Machine-learning estimates, not calculations

* wurtzite BeO, interstitial selenium diffusion, q=+2: ML-estimated r²SCAN migration barrier 1.96 eV
* rocksalt ZrN, vacancy-mediated tin diffusion on the zirconium sublattice: ML-predicted r²SCAN migration barrier 3.53 eV
* diamond-cubic Si, vacancy-mediated zirconium diffusion on the silicon sublattice, q=-2: estimated HSE06 migration barrier 2.22 eV
* tetragonal SnO, interstitial chromium diffusion, q=+1: ML-estimated r²SCAN migration barrier 0.74 eV